Calculated results with some random noise added

At the approximate HSE06 level, a complex of Y substituting for Hf and the F interstitial at nearest-neighbour separation in monoclinic HfO2 (remark: Y_Hf–F_i(0) can rearrange into a lower defect; the host may rearrange around Y_Hf–F_i(0); Y_Hf–F_i can rearrange into a lower defect; the host may rearrange around F_i(0); F_i can rearrange into a lower defect) shows a E_B (neutral) of 0.59 eV.